Estimates, from a fitted model

Columns: ML-estimated fundamental band gap [eV]; ML-estimated relative permittivity; ML-estimated hardness [GPa]
LiSbPbS3 1.53, 56, 0.86
In13Ge10 0.35, 36, 2.22
VP0.9As0.1O5 2.29, 11, 7.2
Si0.02C0.98 [Fd-3m, cubic] 5.20, 5.8, 93
Sc4FeCuSb2Te11 0.26, 33, 1.82
SrCa2SmCd3P5 1.47, 20, 4.01
Ga0.001Ge0.999 0.72, 16, 7.0
BaGaBCl2O3 6.01, 7.4, 2.76